Estimates for ideal, clean interfaces

At the ML-r²SCAN+rVV10 level, I-42d SiO2(110) on a P-31m PbSb2O6(10-11) substrate shows a work per unit area to separate the interface into two free surfaces of 2.07 J m-2.
According to ML-r²SCAN+rVV10, Pnma Co2Si(100) on a F-43m CdS(110) substrate (remark: this method failed a lab check: work of separation) has a work per unit area to separate the interface into two free surfaces of 2.07 J m-2.
According to ML-r²SCAN+rVV10, P6/mmm MgB2(0001) on a Pm-3m NiAl(111) substrate has a work per unit area to separate the interface into two free surfaces of 4.08 J m-2.
According to ML-r²SCAN+rVV10, P-6m2 WC(10-11) on a Pm-3m ZrRh3(111) substrate has a work per unit area to separate the interface into two free surfaces of 4.77 J m-2.
At the ML-r²SCAN+rVV10 level, R-3m LiPb(10-11) on a F-43m GaP(100) substrate (remark: this method failed a lab check: work of separation) shows a work per unit area to separate the interface into two free surfaces of 1.43 J m-2.
At the ML-r²SCAN+rVV10 level, P63/mmc BN(0001) on a F-43m CdSe(111)A substrate shows a work per unit area to separate the interface into two free surfaces of 0.24 J m-2.
According to ML-r²SCAN+rVV10, Pm-3m VRh3(100) on a Pnma YScO3(100) substrate (remark: this method failed a lab check: work of separation) has a work per unit area to separate the interface into two free surfaces of 2.23 J m-2.
According to ML-r²SCAN+rVV10, P4/nmm AgLaOS(102) on P4/nmm CaHI(001) has a work per unit area to separate the interface into two free surfaces of 0.41 J m-2.
At the ML-r²SCAN+rVV10 level, P-3m1 Ni2In3(10-10) on a P42/mnm GeO2(101) substrate (remark: this method failed a lab check: work of separation) shows a work per unit area to separate the interface into two free surfaces of 1.46 J m-2.
At the ML-r²SCAN+rVV10 level, P63mc MgTe(10-10) on a P41212 TeO2(110) substrate shows a work per unit area to separate the interface into two free surfaces of 0.65 J m-2.
At the ML-r²SCAN+rVV10 level, P4/mmm TiAl(001) on a P6/mmm ScB2(0001) substrate shows a work per unit area to separate the interface into two free surfaces of 7.9 J m-2.
At the ML-r²SCAN+rVV10 level, P-3m1 Ti2O(0001) on a P63/m Si3N4(0001) substrate (remark: this method failed a lab check: work of separation) shows a work per unit area to separate the interface into two free surfaces of 4.76 J m-2.